Properties predicted by machine learning

junction between PbZr$_{0.25}$Sn$_{0.75}$O$_3$ and Ba$_{0.5}$Pb$_{0.5}$ZrO$_3$, (001) orientation, at the in-plane lattice constant of PrScO$_3$ | an ML model of a dielectric-dependent hybrid + spin-orbit coupling (remark: this method failed a lab check) | ΔE$_v$ (first layer relative to the second layer) -0.04 eV
β-Al1.5In0.5O3/β-AlIn0.5Ga0.5O3 on β-Al0.25Ga1.75O3(010) | an ML model of a dielectric-dependent hybrid + spin-orbit coupling (remark: this method failed a lab check) | ΔE$_v$ (first layer relative to the second layer) -0.19 eV
junction between PbTiO$_3$ and K$_{0.5}$Ag$_{0.5}$SbO$_3$, (001) orientation, at the in-plane lattice constant of NaNbO$_3$ | an ML model of a dielectric-dependent hybrid + spin-orbit coupling (remark: this method failed a lab check) | ΔE$_v$ (first layer relative to the second layer) 0.75 eV
junction between β-(Al$_{0.375}$Ga$_{0.625}$)$_2$O$_3$ and β-Al$_{1.25}$In$_{0.5}$Ga$_{0.25}$O$_3$, (010) orientation, at the in-plane lattice constant of β-AlIn$_{0.25}$Ga$_{0.75}$O$_3$ | an ML model of a dielectric-dependent hybrid + spin-orbit coupling (remark: this method failed a lab check) | ΔE$_v$ (first layer relative to the second layer) 0.16 eV
junction between KTaO$_3$ and AgTa$_{0.5}$Nb$_{0.5}$O$_3$, (001) orientation, at the in-plane lattice constant of La$_{0.5}$Y$_{0.5}$Ga$_{0.75}$In$_{0.25}$O$_3$ | an ML model of a dielectric-dependent hybrid + spin-orbit coupling (remark: this method failed a lab check) | ΔE$_v$ (first layer relative to the second layer) -0.94 eV
Y0.5Bi0.5ScO3/CaTiO3 on NdGaO3(001) | an ML model of a dielectric-dependent hybrid + spin-orbit coupling (remark: this method failed a lab check) | ΔE$_v$ (first layer relative to the second layer) 1.08 eV
junction between LaAl$_{0.25}$Ga$_{0.75}$O$_3$ and KTa$_{0.75}$Nb$_{0.25}$O$_3$, (001) orientation, at the in-plane lattice constant of Sr$_{0.5}$Pb$_{0.5}$SnO$_3$ | an ML model of a dielectric-dependent hybrid + spin-orbit coupling (remark: this method failed a lab check) | ΔE$_v$ (first layer relative to the second layer) -0.01 eV
junction between LaScO$_3$ and CaZr$_{0.75}$Ti$_{0.25}$O$_3$, (001) orientation, at the in-plane lattice constant of BaTiO$_3$ | an ML model of a dielectric-dependent hybrid + spin-orbit coupling (remark: this method failed a lab check) | ΔE$_v$ (first layer relative to the second layer) 0.35 eV
junction between SrZrO$_3$ and KTa$_{0.5}$Nb$_{0.5}$O$_3$, (001) orientation, at the in-plane lattice constant of SrTiO$_3$ | an ML model of a dielectric-dependent hybrid + spin-orbit coupling (remark: this method failed a lab check) | ΔE$_v$ (first layer relative to the second layer) -0.21 eV
PbHf0.75Ti0.25O3/Ca0.5Pb0.5Sn0.5Ti0.5O3 on NdGaO3(001) | an ML model of a dielectric-dependent hybrid + spin-orbit coupling (remark: this method failed a lab check) | ΔE$_v$ (first layer relative to the second layer) -0.15 eV
junction between β-(Al$_{0.375}$Ga$_{0.625}$)$_2$O$_3$ and β-Al$_{1.25}$In$_{0.25}$Ga$_{0.5}$O$_3$, (010) orientation, at the in-plane lattice constant of β-Al$_{0.75}$In$_{0.5}$Ga$_{0.75}$O$_3$ | an ML model of a dielectric-dependent hybrid + spin-orbit coupling (remark: this method failed a lab check) | ΔE$_v$ (first layer relative to the second layer) 0.19 eV
β-Al0.5In0.5GaO3/β-Al1.5In0.25Ga0.25O3 on β-AlIn0.25Ga0.75O3(001) | an ML model of a dielectric-dependent hybrid + spin-orbit coupling (remark: this method failed a lab check) | ΔE$_v$ (first layer relative to the second layer) 0.55 eV
junction between β-AlIn$_{0.5}$Ga$_{0.5}$O$_3$ and β-Al$_{1.5}$In$_{0.25}$Ga$_{0.25}$O$_3$, (010) orientation, at the in-plane lattice constant of β-Al$_{0.25}$Ga$_{1.75}$O$_3$ | an ML model of a dielectric-dependent hybrid + spin-orbit coupling (remark: this method failed a lab check) | ΔE$_v$ (first layer relative to the second layer) 0.16 eV
junction between Y$_{0.5}$Bi$_{0.5}$InO$_3$ and BaTiO$_3$, (001) orientation, at the in-plane lattice constant of BaHf$_{0.5}$Ge$_{0.5}$O$_3$ | an ML model of a dielectric-dependent hybrid + spin-orbit coupling (remark: this method failed a lab check) | ΔE$_v$ (first layer relative to the second layer) 0.50 eV
junction between YScO$_3$ and CaTiO$_3$, (001) orientation, at the in-plane lattice constant of BaGeO$_3$ | an ML model of a dielectric-dependent hybrid + spin-orbit coupling (remark: this method failed a lab check) | ΔE$_v$ (first layer relative to the second layer) -0.03 eV
junction between Ba$_{0.5}$Ca$_{0.5}$Hf$_{0.25}$Sn$_{0.75}$O$_3$ and BiInO$_3$, (001) orientation, at the in-plane lattice constant of PrScO$_3$ | an ML model of a dielectric-dependent hybrid + spin-orbit coupling (remark: this method failed a lab check) | ΔE$_v$ (first layer relative to the second layer) -1.50 eV
BaTi0.5Ge0.5O3/SrZr0.75Hf0.25O3 on LSAT(001) | an ML model of a dielectric-dependent hybrid + spin-orbit coupling (remark: this method failed a lab check) | ΔE$_v$ (first layer relative to the second layer) 0.45 eV
junction between Sr$_{0.5}$Ca$_{0.5}$HfO$_3$ and LaSc$_{0.5}$In$_{0.5}$O$_3$, (001) orientation, at the in-plane lattice constant of Sr$_{0.5}$Pb$_{0.5}$HfO$_3$ | an ML model of a dielectric-dependent hybrid + spin-orbit coupling (remark: this method failed a lab check) | ΔE$_v$ (first layer relative to the second layer) -0.55 eV
junction between β-(Al$_{0.625}$Ga$_{0.375}$)$_2$O$_3$ and β-(Al$_{0.75}$In$_{0.25}$)$_2$O$_3$, ($\bar{2}$01) orientation, at the in-plane lattice constant of β-Al$_{0.75}$In$_{0.5}$Ga$_{0.75}$O$_3$ | an ML model of a dielectric-dependent hybrid + spin-orbit coupling (remark: this method failed a lab check) | ΔE$_v$ (first layer relative to the second layer) -0.08 eV
junction between PbTi0.75Hf0.25O3 and SrZrO3, strained to BiAl0.25Sc0.75O3 (001) | an ML model of a dielectric-dependent hybrid + spin-orbit coupling (remark: this method failed a lab check) | ΔE$_v$ (first layer relative to the second layer) 1.50 eV
junction between SrHfO$_3$ and LaAl$_{0.25}$Sc$_{0.75}$O$_3$, (001) orientation, at the in-plane lattice constant of La$_{0.5}$Bi$_{0.5}$Ga$_{0.25}$Sc$_{0.75}$O$_3$ | an ML model of a dielectric-dependent hybrid + spin-orbit coupling (remark: this method failed a lab check) | ΔE$_v$ (first layer relative to the second layer) -0.55 eV
K0.5Na0.5NbO3/KTa0.25Nb0.75O3 on Ba0.5Pb0.5HfO3(001) | an ML model of a dielectric-dependent hybrid + spin-orbit coupling (remark: this method failed a lab check) | ΔE$_v$ (first layer relative to the second layer) 0.12 eV
junction between SrTiO$_3$ and Ba$_{0.5}$Pb$_{0.5}$HfO$_3$, (001) orientation, at the in-plane lattice constant of PbSnO$_3$ | an ML model of a dielectric-dependent hybrid + spin-orbit coupling (remark: this method failed a lab check) | ΔE$_v$ (first layer relative to the second layer) -0.13 eV
junction between LaScO$_3$ and LaGa$_{0.75}$Sc$_{0.25}$O$_3$, (001) orientation, at the in-plane lattice constant of NaTa$_{0.75}$Nb$_{0.25}$O$_3$ | an ML model of a dielectric-dependent hybrid + spin-orbit coupling (remark: this method failed a lab check) | ΔE$_v$ (first layer relative to the second layer) 0.13 eV